Output of a DFT surrogate for known or invented materials (not first-principles results)

crystal; symmetry; functional; spin polarisation at the Fermi level [%]
Pd₂CrLa₄; C2/m, #12; ML-DFT-r2SCAN; 2